Machine-learning estimates, not calculations

Mo on Hf's site next to interstitial Ni in monoclinic HfO2 (P21/c) was studied in ML-HSE (remark: shallow levels aren't counted), where its trap level E_t − E_v (0/+) equals 3.3 eV.